Estimates for ideal, clean interfaces

Formula	Method	Remark	Work of separation [J/m²]
tetragonal Pd₄S(110)/orthorhombic BiF₃(100)	surrogate r²SCAN+rVV10	this method failed a lab check: work of separation	1
R3m NiS(11-20) on R-3c Zr3O(10-11)	surrogate r²SCAN+rVV10	-	4
fluorite-type NiSi₂(111)/SiO₂(110) [I4̄2d]	surrogate r²SCAN+rVV10	this method failed a lab check: work of separation	1.7
tetragonal Ta₂B(001)/cubic CrN(100)	surrogate r²SCAN+rVV10	this method failed a lab check: work of separation	3.2
hexagonal Hf(0001)/rock-salt NdTe(100)	surrogate r²SCAN+rVV10	-	1.9
La(111) on NiGe(111) (MnP structure)	surrogate r²SCAN+rVV10	this method has passed no lab check, and failed one on pairs that react	2.7
P2/c YTaO4(001) on Pna21 CdP2(110)	surrogate r²SCAN+rVV10	-	0.7
cubic FeCo(110)/β′-NbRu(110)	surrogate r²SCAN+rVV10	-	4.8